Learned estimates of DFT results for possibly hypothetical materials (not calculations):

We ran an ML model of a dielectric-dependent hybrid + SOC on a KNbO3/BaSn0.25Ti0.75O3 heterostructure (substrate: Y0.5Bi0.5Sc0.25Lu0.75O3(001)) (remark: this method failed a lab check) and found that its valence-band offset (first layer minus the second layer) is 0.22 eV.
When CuMg2O3(103) [No. 71] is calculated with ML-r²SCAN, the VBM depth below vacuum is 4.51 eV.
We ran ML-HSE06 on Cs2KSbCl6 [P21/c] and found that its predicted electronic band gap is 4.29 eV.
We ran ML-r²SCAN on Er2O7Si2 [No. 36] (remark: without LO-TO splitting) and found that its ω_max(Γ) is 1064 cm⁻¹.
We ran ML-r²SCAN on AgCd7Dy7In8 [No. 187] and found that its free-carrier plasma frequency is 2.77 eV.
When Pnma BaCu2S2(100) on R-3 SbI3(0001) is calculated with ML-r2SCAN+rVV10 with HSE06 band edges, the valence-band offset (film minus the substrate) is 1.44 eV.
When ordered Hf0.5Zr13.5Te13 [No. 38] is calculated with ML-r²SCAN, the ΔHf is -0.96 eV atom⁻¹.
When HfMn6B3Sb12 [Fm-3m] is calculated with ML-r²SCAN, the shear modulus is 43.8 GPa.
When the (100) surface of Mn2Rh2H [Cmce] is calculated with ML-r²SCAN, the surface energy is 1.81 J/m^2.
We ran ML-r²SCAN on a neutral platinum-site vacancy (V_Pt) in Pt13Y5 [No. 187] (Pt-rich) and found that its E_f is 0.66 eV.
When In0.1875Ga0.8125As0.75Sb0.25/AlAs0.125P0.875 on GaAs(001) is calculated with ML-HSE06 + SOC (remark: this method failed a lab check), the valence-band offset (first layer minus the second layer) is 1.32 eV.
When FeMoO8P2 [No. 11] is calculated with ML-r2SCAN+U, the electron effective mass is 7.4 m₀.
We ran ML-r²SCAN on CoH4K2SnZn [No. 31] (temp. 300 K) and found that its monoisotopic lattice thermal conductivity is 1.63 W/(m·K).
We ran an ML model of a dielectric-dependent hybrid + SOC on SrHfO3/BaZr0.75Sn0.25O3 on SrSnO3(001) (remark: this method failed a lab check) and found that its conduction-band offset (second layer minus the first layer) is -0.65 eV.
We ran ML-r²SCAN on Ni2SnZn2 [No. 15] and found that its free-carrier plasma frequency is 4.80 eV.
We ran ML-r²SCAN on ZnCoSe2 [Cm] and found that its low-frequency dielectric constant is 10.0.
We ran ML-r²SCAN on VRh6Ga [P4/mmm] and found that its ΔHf is -0.39 eV atom⁻¹.
When amorphous (Al2O3)0.306(La2O3)0.266(TiO2)0.387(Nb2O5)0.04 is calculated with ML-r²SCAN (remark: a learned potential made the glass), the ε(0) is 18.3.
We ran ML-r²SCAN on GeRh14Sc [No. 123] and found that its ΔHf is -0.21 eV atom⁻¹.
When CuF8K2 [No. 12] is calculated with ML-r²SCAN (remark: without LO-TO splitting), the ω_max(Γ) is 753 cm⁻¹.
We ran ML-r2SCAN+rVV10 on amorphous Pt41Zr31Ca28 oxynitride with 59% N (remark: a learned potential made the glass) and found that its Young's modulus (Y) is 98 GPa.
We ran ML-r2SCAN+rVV10 with HSE06 band edges on Pm-3m PrMg(100) on Fd-3m Y2Ti2O7(100) (remark: this method failed a lab check; 4f levels left out) and found that its n-type Schottky barrier is 0.38 eV.
We ran ML-r2SCAN+rVV10 on Sc2Se9Si2Tl3U [No. 38] and found that its mh* is 10.8 m₀.
When Pm-3m RuAl(110) on I-42d CuBSe2(103) is calculated with ML-r2SCAN+rVV10 with HSE06 band edges (remark: this method failed a lab check), the n-type Schottky barrier is 1.60 eV.
We ran ML-r2SCAN with hybrid band edges on amorphous Si0.6Nb0.4O2.2 on monolayer WS2 (remark: a learned potential made the glass; this method failed a lab check) and found that its conduction-band offset (insulator minus the semiconductor) is 0.60 eV.
When Se on P's site in Li4CdP2 [Cc] (in the growth that favours it most) is calculated with ML-r2SCAN with HSE06 band edges (remark: further charges may be stable), the formation energy for EF in the middle of the band gap is 0.75 eV.
We ran ML-r2SCAN with HSE06's shift on amorphous La76Fe24 oxide (remark: a learned potential made the glass; this method failed a lab check) and found that its predicted optical band gap (Tauc) is 4.37 eV.
We ran an ML model of a dielectric-dependent hybrid + SOC on NaTaO3/SrHfO3 on K0.5Ag0.5TaO3(001) (remark: this method failed a lab check) and found that its valence-band offset (first layer minus the second layer) is 0.25 eV.
When amorphous SiO2/HfO2 with a mixed-oxide dipole layer (75% B, 25% Sn) is calculated with ML-r²SCAN (remark: a learned potential made the glass; this method failed a lab check; the HfO2 is largely crystalline), the ΔVth is -0.125 V.
We ran ML-r²SCAN on Ir3Mn2Ti [No. 65] and found that its bulk elastic modulus is 229 GPa.
When amorphous Ge46Te37Se17 is calculated with ML-r2SCAN+D3 (remark: a learned potential made the glass), the ΔEf is 0.00 eV atom⁻¹.
When amorphous Si0.5Al0.4B0.1O0.375N0.917 is calculated with ML-r2SCAN+rVV10 (remark: a learned potential made the glass), the density (d) is 2.95 g cm⁻³.